Surrogate-model predictions (not first-principles results).

ML-DFT-r2SCAN gives V2MgRb2Cs4O8Te in P-3m1 a predicted least direct gap with spin-orbit coupling of 2.14 eV.